Neither calculated nor measured, every value below is a machine-learned model's estimate of what the named method would find. Some random noise has been added.

Q: What is the ML-predicted r2SCAN relaxed separation work for Ga(010) on TiSi(001) (FeB structure) with 7.6 N atoms per square nanometre where the two meet (remark: not checked against measurements)? A: about 1.1 J/m2.
With the ML-predicted HSE06 functional, the binding energy (drop in energy from two distant neutral defects to one neutral pair) for a complex of vanadium at a site normally held by Ga and Cu on the Ga sublattice at nearest-neighbour separation in GaSb works out to 1.4 eV.
The value we adopt for the ML-predicted r2SCAN interface segregation energy of the amorphous La0.6Sc0.4O1.5/SiGe(001) interface with a single Li interstitial (remark: an idealized interface; a learned potential made the glass) is about -1.38 eV.
Question: For Ba at a site normally held by W paired with Cr occupying one W site at nearest-neighbour distance in bulk 2H-WS2, what is the neutral-pair binding energy in ML-predicted HSE06? Answer: 0.78 eV.
[ML-predicted HSE06] The pair dissociation energy (energy needed to split the neutral pair into isolated neutral defects) for one P atom in place of a host O atom and a single Fe interstitial side by side in Cu2O (Pn-3m) is 2.4 eV.
Turning to the Rh(111)/β-gallia-type Ga2O3(010) interface after the addition of 9.5e14 atoms/cm² of C (remark: this method failed a lab check: a work of adhesion's change between two substrates), the ML-predicted r2SCAN+rVV10 interfacial work of separation amounts to about 1.78 J/m².
We consider TiN(001) bonded to Zr-ended orthorhombic perovskite-type SrZrO3(010) with B at 0.47 monolayer coverage in between (remark: not checked against measurements), for which the ML-predicted r2SCAN relaxed separation energy per unit area is about 1.1 J/m².
